Output of a DFT surrogate for known or invented materials (not simulated directly):

ML-r²SCAN predicts that tetragonal La<sub>2</sub>Mg<sub>3</sub>W<sub>3</sub>SeO<sub>14</sub> (I-4) has an estimated gap slope with log volume of -0.21 eV.

ML-r2SCAN+U predicts that monoclinic cobalt silver magnesium fluoride Co<sub>2</sub>AgMg<sub>3</sub>F<sub>12</sub> (C2/m) has an estimated gap slope with log volume of 0.76 eV.

ML-r2SCAN+rVV10 predicts that N10H6I2 (Cc) has an estimated gap slope with log volume of 0.58 eV.

ML-r²SCAN predicts that cubic Ba<sub>7</sub>SrCa<sub>8</sub>Sn<sub>8</sub> intermetallic (Pa-3) has an estimated gap slope with log volume of 1.08 eV.

ML-r2SCAN+rVV10 predicts that monoclinic C<sub>8</sub>H<sub>8</sub>N<sub>2</sub>Cl<sub>2</sub> (C2/m) has an estimated gap slope with log volume of 1.42 eV.

ML-r2SCAN+U gives BaSiVO5 (C2/c) an estimated gap slope with log volume of 0.28 eV.

ML-r2SCAN+U predicts that orthorhombic yttrium gallium tungsten oxide YGaW<sub>2</sub>O<sub>8</sub> (Pca2<sub>1</sub>) has an estimated gap slope with log volume of 3.13 eV.

ML-r²SCAN predicts that tetragonal CuZnAuSiTe<sub>4</sub> (I-4) has an estimated gap slope with log volume of -3.37 eV.

ML-r2SCAN+U predicts that Mg14NiBrO16 (P4/mmm) has an estimated gap slope with log volume of -0.70 eV.

ML-r2SCAN+U predicts that monoclinic strontium silver fluoride Sr<sub>2</sub>AgF<sub>8</sub> (C2/m) has an estimated gap slope with log volume of 0.32 eV.

ML-r2SCAN+U predicts that monoclinic lithium iron cobalt fluoride LiFeCoF<sub>6</sub> (C2/c) has an estimated gap slope with log volume of 1.53 eV.

ML-r²SCAN gives trigonal NdPdSbO<sub>6</sub> (P312) (remark: 4f levels left out) an estimated gap slope with log volume of -2.62 eV.

ML-r²SCAN predicts that monoclinic K<sub>3</sub>NiSeCl<sub>2</sub>F<sub>9</sub> (C2) has an estimated gap slope with log volume of 0.18 eV.

ML-r²SCAN predicts that orthorhombic Ca<sub>3</sub>BeCOCl<sub>2</sub> (Pnma) has an estimated gap slope with log volume of 1.42 eV.

ML-r2SCAN+U predicts that rhombohedral lanthanum nickel cobalt oxide La<sub>2</sub>NiCoO<sub>6</sub> (R-3) has an estimated gap slope with log volume of 0.31 eV.

ML-r²SCAN gives triclinic AgAu(IO<sub>3</sub>)<sub>4</sub> (P1) an estimated gap slope with log volume of 0.18 eV.